crystal, method, remark, elastic modulus [GPa]
a-Ta-Ba-Al-O (cation ratio Ta:Ba:Al = 48:28:24), ML-r2SCAN+rVV10, a learned potential made the glass, 71